According to ML-r2SCAN, Ir/Fe site exchange in Fe₂IrAu [No. 35] (charge: 0) has an antisite pair formation energy (nearby sites) of 0.16 eV. According to ML-r2SCAN+U+rVV10, the (11-20) surface of LuFe2CrO6 [R3] has an ionization potential of 5.66 eV. According to ML-r2SCAN, HoNbO4 [I41/a] (at 300 K) has a κL (isotopically pure) of 4.4 W/(m·K). According to ML-r2SCAN, the (100) surface of ZrPo3 [P21/m] has a vacuum work function of 4.57 eV. According to ML-r2SCAN on a learned potential's paths, Vac_Cs migration in Cs₂VSe₃ [No. 12] (ion charge: 2, path: the easiest) has a migration barrier of 0.42 eV. At the ML-r2SCAN+rVV10 level, amorphous Sb37S29As34 (remark: a learned potential made the glass) shows a Young's modulus of 25.2 GPa. At the ML-r2SCAN+rVV10 level, amorphous Sb53Ge22Te25 (remark: a learned potential made the glass) shows a formation energy E_f of 0.10 eV atom⁻¹. According to ML-r2SCAN+rVV10, a stack of two VOH₃ monolayers (remark: this method failed a lab check) has an ideal work of separation of 0.506 J/m2. At the ML-r2SCAN level, Li₂PbO₃ [No. 15] shows a formation energy from the elements of -1.57 eV atom⁻¹. At the ML-HSE06 level, SrCu₂SnTe₄ [No. 23] shows an estimated E_gap of 0.28 eV. At the ML-r2SCAN level, amorphous Ti₄₈Co₁₉B₁₉P₁₄ alloy (remark: a learned potential made the glass) shows a material density of 5.38 g/cm^3. According to ML-r2SCAN+rVV10 with HSE06 band edges, Bi₂Te₃(0001) (R3̄m) contacted by V₂AlC(0001) (P6₃/mmc) (remark: this method failed a lab check) has an Ec − EF at the interface of -0.70 eV. At the ML-r2SCAN+rVV10 level, monolayer HfSe2 on Pd(111) shows an ideal work of separation (unrelaxed) of 1.23 J/m2. At the ML-r2SCAN level, PuZr₃C₆ [No. 148] shows an estimated E_gap of 0.00 eV. According to ML-HSE06, amorphous La₂O₃/Al₂O₃-doped SiO₂ (7.3 mol% La₂O₃ and 4.5 mol% Al₂O₃) (remark: a learned potential made the glass) has an estimated gap with tail states of 5.83 eV. At the ML-r2SCAN level, Sc₂HfRh₃ [No. 123] shows an intraband plasma frequency of 5.00 eV. According to ML-r2SCAN, a RuO₂ contact to AlP(001) has an interfacial energy γ of -4.04 J/m2. At the ML-r2SCAN+rVV10 level, bilayer CoNiTe4 (remark: this method failed a lab check) shows an ideal work of separation of 0.713 J/m2. At the ML-r2SCAN level, CuBe2AlS4 [P3121] shows an isotopically pure average lattice thermal conductivity at 300 K (r2SCAN, BTE) of 9.1 W/(m·K). At the ML-r2SCAN level, the (001) surface of Ge₂Ti₅Ir₁₃ [No. 123] shows a surface energy per unit area of 1.42 J/m2. At the ML-r2SCAN+rVV10 level, ScPdSb(110) (F4̄3m) grown on GeO₂(101̄0) (P3₁21) (remark: this method failed a lab check) shows a work of separation W_sep of 2.37 J/m2. At the ML-r2SCAN with HSE06's shift level, amorphous Al53Hf47 oxynitride with 14% N (remark: a learned potential made the glass; this method failed a lab check) shows an estimated Tauc band gap of 4.56 eV. At the ML-r2SCAN+rVV10 with HSE06 band edges level, BAs(110) (F4̄3m) contacted by Nb(111) (Im3̄m) (remark: this method failed a lab check) shows an Ec − EF at the interface of 1.22 eV. According to ML-r2SCAN, amorphous SiO₂/HfO₂ with a mixed-oxide dipole layer (75% Tb, 25% Tl) (remark: a learned potential made the glass; this method failed a lab check; the HfO2 is largely crystalline) has a ΔVT of -0.610 V.